Estimated by a model fitted to DFT

- I4/m Ti4O5(100) on Im-3m Na(100): ML-r2SCAN+rVV10 ideal work of separation (W$_{sep}$) 0.85 J m⁻²
- I4/mcm TiSb2(101) on I4/mcm KN3(100): ML-r2SCAN+rVV10 (remark: this method failed a lab check: work of separation) ideal work of separation (W$_{sep}$) 0.53 J m⁻²
- Ta$_{3}$B$_{2}$(111) covered by AcH$_{2}$(110): ML-r2SCAN+rVV10 ideal work of separation (W$_{sep}$) 1.83 J m⁻²
- K(111) covered by RuAl(111): ML-r2SCAN+rVV10 ideal work of separation (W$_{sep}$) 1.48 J m⁻²
- TaO$_{2}$(100) covered by HfB$_{2}$(0001): ML-r2SCAN+rVV10 ideal work of separation (W$_{sep}$) 3.14 J m⁻²
- Ta(100) covered by TiSi$_{2}$(001) [Fddd]: ML-r2SCAN+rVV10 ideal work of separation (W$_{sep}$) 4.17 J m⁻²
- SiO$_{2}$(101) [I-42d] covered by TiC(100): ML-r2SCAN+rVV10 (remark: this method failed a lab check: work of separation) ideal work of separation (W$_{sep}$) 1.52 J m⁻²
- RbLuSe$_{2}$(10-14) covered by MgBr$_{2}$(0001): ML-r2SCAN+rVV10 ideal work of separation (W$_{sep}$) 0.22 J m⁻²
- CoB(210) covered by V$_{3}$Si(110): ML-r2SCAN+rVV10 ideal work of separation (W$_{sep}$) 5.06 J m⁻²
- RbSmS$_{2}$(0001) covered by Au(110): ML-r2SCAN+rVV10 (remark: this method failed a lab check: work of separation) ideal work of separation (W$_{sep}$) 0.42 J m⁻²
- Ir$_{2}$P(110) covered by TaN(10-10) [P-6m2]: ML-r2SCAN+rVV10 ideal work of separation (W$_{sep}$) 2.11 J m⁻²
- CaHCl(001) covered by SrCN$_{2}$(01-12): ML-r2SCAN+rVV10 ideal work of separation (W$_{sep}$) 0.49 J m⁻²
- PdCoO$_{2}$(01-12) covered by Co$_{2}$MnGa(110): ML-r2SCAN+rVV10 ideal work of separation (W$_{sep}$) 2.77 J m⁻²
- Dy$_{2}$O$_{2}$Te(101) covered by YB$_{2}$(10-10): ML-r2SCAN+rVV10 (remark: this method failed a lab check: work of separation) ideal work of separation (W$_{sep}$) 2.3 J m⁻²
- Ibam SiSe2(100) on I41/amd LuPO4(110): ML-r2SCAN+rVV10 ideal work of separation (W$_{sep}$) 0.21 J m⁻²
- Sr(111)–Re-terminated ReB$_{2}$(0001) interface: ML-r2SCAN+rVV10 (remark: this method has passed no lab check, and failed one on pairs that react) separation work 2.03 J m⁻²
- CuPN$_{2}$(100) covered by TaS$_{2}$(0001): ML-r2SCAN+rVV10 (remark: this method failed a lab check: work of separation) ideal work of separation (W$_{sep}$) 0.74 J m⁻²
- InGaP$_{2}$(112) [zincblende (110)] covered by TaIr$_{3}$(100): ML-r2SCAN+rVV10 (remark: this method failed a lab check: work of separation) ideal work of separation (W$_{sep}$) 3.73 J m⁻²
- P4/mmm PdHg(101) on Pnnm OsP2(001): ML-r2SCAN+rVV10 (remark: this method failed a lab check: work of separation) ideal work of separation (W$_{sep}$) 2.43 J m⁻²
- RbTmS$_{2}$(10-14) covered by CuAl$_{2}$(101): ML-r2SCAN+rVV10 (remark: this method failed a lab check: work of separation) ideal work of separation (W$_{sep}$) 0.97 J m⁻²
- FeGa$_{3}$(001) covered by MgO(100): ML-r2SCAN+rVV10 ideal work of separation (W$_{sep}$) 0.81 J m⁻²
- Fd-3m LiZn(100) on P213 FeSi(100): ML-r2SCAN+rVV10 (remark: this method failed a lab check: work of separation) ideal work of separation (W$_{sep}$) 2.94 J m⁻²
- Ni$_{3}$Si(110) covered by Sc$_{3}$InN(110): ML-r2SCAN+rVV10 ideal work of separation (W$_{sep}$) 3.89 J m⁻²
- BaZrN$_{2}$(001) covered by GaGeTe(0001): ML-r2SCAN+rVV10 ideal work of separation (W$_{sep}$) 0.44 J m⁻²
- Fm-3m Co2MnSn(111) on Pnma Pt3Ge2(001): ML-r2SCAN+rVV10 ideal work of separation (W$_{sep}$) 3.33 J m⁻²
- Pm-3m RuAl(111) on Fm-3m CaSe(100): ML-r2SCAN+rVV10 (remark: this method failed a lab check: work of separation) ideal work of separation (W$_{sep}$) 1.48 J m⁻²
- CuBSe$_{2}$(101) covered by Si(110): ML-r2SCAN+rVV10 ideal work of separation (W$_{sep}$) 1.78 J m⁻²
- RuP$_{2}$(101) covered by cubic GeTe(100): ML-r2SCAN+rVV10 ideal work of separation (W$_{sep}$) 1.65 J m⁻²
- TiRu(110) covered by PtCoO$_{2}$(01-12): ML-r2SCAN+rVV10 ideal work of separation (W$_{sep}$) 3.87 J m⁻²
- I4/m Ti5Se4(100) on Pm-3m SmRh(110): ML-r2SCAN+rVV10 ideal work of separation (W$_{sep}$) 1.8 J m⁻²
- LiBr(110) covered by ScS(100): ML-r2SCAN+rVV10 (remark: this method failed a lab check: work of separation) ideal work of separation (W$_{sep}$) 0.39 J m⁻²
- HfSiO$_{4}$(110) covered by Re(10-11): ML-r2SCAN+rVV10 (remark: this method failed a lab check: work of separation) ideal work of separation (W$_{sep}$) 1.68 J m⁻²